Surrogate-model predictions

Compound	Theory	Remark	Result
R-3m PdCoO2(01-12) on Fm-3m ThSe(100)	estimated r²SCAN+rVV10	-	work of interfacial separation 2.83 J/m²
tetragonal InGaP2(100) [zincblende (110)]/orthorhombic CaTiO3(001)	estimated r²SCAN+rVV10	-	work of interfacial separation 1.11 J/m²
bcc Cs(110)/D03 LaMg3(110)	estimated r²SCAN+rVV10	-	work of interfacial separation 0.51 J/m²
Si3N4(10−10) (β-silicon nitride type) with a Ba(110) overlayer	estimated r²SCAN+rVV10	this method failed its lab check	work of separation (WoS) 1.43 J/m²
hexagonal MgTe(10-10)/cubic perovskite RbCaF3(100)	estimated r²SCAN+rVV10	-	work of interfacial separation 0.68 J/m²
cubic TiIr3(111)/cubic GaN(111)A	estimated r²SCAN+rVV10	this method failed a lab check: work of separation	work of interfacial separation 4.24 J/m²
tetragonal TiAl3(101)/monoclinic MoO2(100)	estimated r²SCAN+rVV10	-	work of interfacial separation 2.68 J/m²
orthorhombic perovskite BaTiO3(100)/orthorhombic Sb2S3(101)	estimated r²SCAN+rVV10	-	work of interfacial separation 0.56 J/m²
cubic PdCu3(110)/ferroelectric orthorhombic HfO2(210)	estimated r²SCAN+rVV10	this method failed a lab check: work of separation	work of interfacial separation 1.48 J/m²
Fm-3m Rh(111) on P4/mmm MnAl(001)	estimated r²SCAN+rVV10	-	work of interfacial separation 5.04 J/m²
body-centered cubic Mo(100)/orthorhombic GdScO3(001)	estimated r²SCAN+rVV10	this method failed a lab check: work of separation	work of interfacial separation 2.59 J/m²
NaCl-type InTe(100)/SiO2(001) [I-42d]	estimated r²SCAN+rVV10	this method failed a lab check: work of separation	work of interfacial separation 0.88 J/m²
cubic TiRu(100)/tetragonal ZnSiAs2(100)	estimated r²SCAN+rVV10	this method failed a lab check: work of separation	work of interfacial separation 2.93 J/m²
R-3c Ti2O3(01-12) on Pm-3m AuZn(110)	estimated r²SCAN+rVV10	-	work of interfacial separation 1.4 J/m²
cubic PdCu3(111)/monoclinic Ga4GeO8(20-1)	estimated r²SCAN+rVV10	this method failed a lab check: work of separation	work of interfacial separation 0.75 J/m²
hexagonal NbSe2(0001)/rhombohedral Ca2Pt3O8(0001)	estimated r²SCAN+rVV10	this method failed a lab check: work of separation	work of interfacial separation 0.63 J/m²
rhombohedral PtTe(0001)/orthorhombic Ag3AsS4(010)	estimated r²SCAN+rVV10	this method failed a lab check: work of separation	work of interfacial separation 0.44 J/m²
hexagonal WS2(0001)/orthorhombic La2TiO5(100)	estimated r²SCAN+rVV10	-	work of interfacial separation 0.44 J/m²
cubic FeCo(110)/cubic V3Si(100)	estimated r²SCAN+rVV10	-	work of interfacial separation 4.54 J/m²
cubic Ca3SnO(110)/cubic CdF2(110)	estimated r²SCAN+rVV10	-	work of interfacial separation 2.28 J/m²
hexagonal CuS(0001)/orthorhombic NiSi(011)	estimated r²SCAN+rVV10	-	work of interfacial separation 1.79 J/m²
body-centered cubic W(110)/hexagonal YB2(10-11)	estimated r²SCAN+rVV10	-	work of interfacial separation 3.58 J/m²
anticotunnite Cs2S(100)/orthorhombic MgSiN2(010)	estimated r²SCAN+rVV10	-	work of interfacial separation 0.55 J/m²
tetragonal Ta2Ni(110)/MAX-phase Zr2InN(0001)	estimated r²SCAN+rVV10	-	work of interfacial separation 4.5 J/m²